Learned estimates of DFT results for known or invented materials (not first-principles results)

Task: estimate the ML-r2SCAN+rVV10 result for P63/mmc NbSe2(0001) on C2/m Pt3Si(110) (remark: this method failed a lab check).
Answer: ideal work of separation 1.32 J m⁻²

Task: estimate the ML-r2SCAN+rVV10 result for rhombohedral Al2O3(11-23) with a 1T'-MoTe2(001) overlayer, lattice match 2 (remark: this method failed a lab check).
Answer: ideal work of separation 0.50 J m⁻²

Task: estimate the ML-r2SCAN+rVV10 result for double perovskite Ca3WO6(010) with a cubic Nb3Ge(100) overlayer, lattice match 3 (remark: this method failed a lab check).
Answer: ideal work of separation 2.14 J m⁻²

Task: estimate the ML-r2SCAN+rVV10 result for trigonal SrZn2P2(10-11) with a tetragonal Ga2AsP(001) [zincblende (100)] overlayer (remark: this method failed a lab check).
Answer: ideal work of separation 0.91 J m⁻²

Task: estimate the ML-r2SCAN+rVV10 result for cubic ZnS(110) with a hexagonal Hf(10-11) overlayer (remark: this method failed a lab check).
Answer: ideal work of separation 2.44 J m⁻²

Task: estimate the ML-r2SCAN+rVV10 result for monoclinic ZrSe3(001) with an orthorhombic ZrSi(111) overlayer (remark: this method failed a lab check).
Answer: ideal work of separation 1.03 J m⁻²

Q: What does ML-r2SCAN+rVV10 give for cubic RhSi(110) with a TiSi2(111) [Fddd] overlayer (remark: this method failed a lab check)?
A: The ideal work of separation is 2.59 J m⁻².

Q: What does ML-r2SCAN+rVV10 give for paraelectric BaAl2O4(0001) with a monoclinic AlNbO4(20-1) overlayer, lattice match 2 (remark: this method failed a lab check)?
A: The ideal work of separation is 1.72 J m⁻².

Q: What does ML-r2SCAN+rVV10 give for cubic Si(110) with a cubic AgBr(111) overlayer, lattice match 4 (remark: this method failed a lab check)?
A: The ideal work of separation is 1.40 J m⁻².

Q: What does ML-r2SCAN+rVV10 give for cubic InP(111)B with a monoclinic CuAl(10-1) overlayer (remark: this method failed a lab check)?
A: The ideal work of separation is 1.96 J m⁻².

Q: What does ML-r2SCAN+rVV10 give for cubic InSb(110) with an orthorhombic InBr(010) overlayer (remark: this method failed a lab check)?
A: The ideal work of separation is 0.33 J m⁻².

Task: estimate the ML-r2SCAN+rVV10 result for half-Heusler YNiSb(110) with a SiC(110) [F-43m] overlayer (remark: this method failed a lab check).
Answer: ideal work of separation 2.51 J m⁻²

Q: What does ML-r2SCAN+rVV10 give for hexagonal MoTe2(0001) with an orthorhombic BaAu2P4(011) overlayer (remark: this method failed a lab check)?
A: The ideal work of separation is 0.36 J m⁻².

Task: estimate the ML-r2SCAN+rVV10 result for L-Mg2NF(100) with a C49 ZrSi2(021) overlayer (remark: this method failed a lab check).
Answer: ideal work of separation 1.13 J m⁻²

Q: What does ML-r2SCAN+rVV10 give for P63/mmc AuSn(10-10) on Fm-3m PbS(100) (remark: this method failed a lab check)?
A: The ideal work of separation is 0.58 J m⁻².

Task: estimate the ML-r2SCAN+rVV10 result for tetragonal Ga2AsP(001) [zincblende (100)] with an α-B6O(01-12) overlayer, lattice match 4 (remark: this method failed a lab check).
Answer: ideal work of separation 2.30 J m⁻²

Q: What does ML-r2SCAN+rVV10 give for hexagonal MoSe2(0001) with a cubic YB12(100) overlayer (remark: this method failed a lab check)?
A: The ideal work of separation is 0.59 J m⁻².

Task: estimate the ML-r2SCAN+rVV10 result for InSe(0001) [P6_3/mmc] with a cubic Ir(100) overlayer (remark: this method failed a lab check).
Answer: ideal work of separation 1.33 J m⁻²

Task: estimate the ML-r2SCAN+rVV10 result for rhombohedral InBO3(10-11) with a monoclinic Ba3P14(010) overlayer (remark: this method failed a lab check).
Answer: ideal work of separation 0.83 J m⁻²

Task: estimate the ML-r2SCAN+rVV10 result for orthorhombic Ag2O3(010) with a trigonal Sc2C(0001) overlayer (remark: this method failed a lab check).
Answer: ideal work of separation 6.96 J m⁻²

Q: What does ML-r2SCAN+rVV10 give for cubic SrSe(100) with a rhombohedral BaSnF6(10-10) overlayer, lattice match 2 (remark: this method failed a lab check)?
A: The ideal work of separation is 0.47 J m⁻².

Q: What does ML-r2SCAN+rVV10 give for trigonal MgBr2(0001) with a cubic LaSe(100) overlayer (remark: this method failed a lab check)?
A: The ideal work of separation is 0.26 J m⁻².

Q: What does ML-r2SCAN+rVV10 give for R-3m BaSiF6(10-10) on F-43m TiCoSb(110) (remark: this method failed a lab check)?
A: The ideal work of separation is 0.59 J m⁻².

Task: estimate the ML-r2SCAN+rVV10 result for cubic AlP(110) with a tetragonal AlGaAs2(100) [zincblende (110)] overlayer (remark: this method failed a lab check).
Answer: ideal work of separation 2.09 J m⁻²

Q: What does ML-r2SCAN+rVV10 give for fcc Pd(100) with an α-Ga(100) overlayer, lattice match 3 (remark: this method failed a lab check)?
A: The ideal work of separation is 4.05 J m⁻².

Q: What does ML-r2SCAN+rVV10 give for mullite-type Bi2Al4O9(010) with a tetragonal Ba2SnO4(001) overlayer (remark: this method failed a lab check)?
A: The ideal work of separation is 0.43 J m⁻².

Q: What does ML-r2SCAN+rVV10 give for Ta3S4(10-10) [P6_3/m] with a cubic Co2MnSi(110) overlayer (remark: this method failed a lab check)?
A: The ideal work of separation is 2.08 J m⁻².

Q: What does ML-r2SCAN+rVV10 give for tetragonal Hf2Si(211) with a trigonal MgI2(0001) overlayer (remark: this method failed a lab check)?
A: The ideal work of separation is 0.39 J m⁻².

Task: estimate the ML-r2SCAN+rVV10 result for hexagonal MoS2(0001) with a hexagonal MoN(10-10) overlayer (remark: this method failed a lab check).
Answer: ideal work of separation 0.91 J m⁻²

Task: estimate the ML-r2SCAN+rVV10 result for tetragonal Sr4As2O(101) with a tetragonal Y2BiO2(103) overlayer (remark: this method failed a lab check).
Answer: ideal work of separation 1.03 J m⁻²

Q: What does ML-r2SCAN+rVV10 give for hexagonal NiSb(10-10) with a hexagonal Tc(10-11) overlayer (remark: this method failed a lab check)?
A: The ideal work of separation is 2.87 J m⁻².

Task: estimate the ML-r2SCAN+rVV10 result for tetragonal Pb2ZrTiO6(110) [perovskite (100)] with a cubic CaSe(100) overlayer (remark: this method failed a lab check).
Answer: ideal work of separation 1.30 J m⁻²